Machine-learning estimates (not simulated directly)

We ran ML-r²SCAN+rVV10, without spin-orbit coupling, averaged at 300 K, over all directions on Li2CdSnTe4 in I-42m and found that its mean hole effective mass mh* is 0.6 m_e.
We ran ML-r²SCAN+U on Cr7MnF12 in P-1 and found that its hole effective mass is 11 m_e.
We ran ML-r2SCAN on CeIn2TeO6 in R-3 and found that its hole effective mass is 4 m_e.
When Ag2UO2(Nb2O7) in Pna21 is calculated with ML-r2SCAN, the hole effective mass is 6 m_e.
We ran ML-r²SCAN+rVV10 on RbScS2 in R-3m and found that its hole effective mass is 0.7 m_e.
When SmPO4 in Cc is calculated with ML-r2SCAN, the hole effective mass is 4 m_e.
When Ca3AlAs3 in Cmce is calculated with ML-r²SCAN+rVV10, the hole effective mass is 0.8 m_e.
We ran ML-r2SCAN on NaScTi2PO7F3 in C2/m and found that its hole effective mass is 5 m_e.